Estimated by a model fitted to DFT

According to ML-predicted r2SCAN+rVV10, a FeNi(001)/titanium disilicide (111) (Fddd) stack has a work of separation W<sub>sep</sub> of 3.29 J/m².
According to ML-predicted r2SCAN+rVV10, a gallium phosphide (111)B/silver copper sulfide (001) stack has a work of separation W<sub>sep</sub> of 2.11 J/m².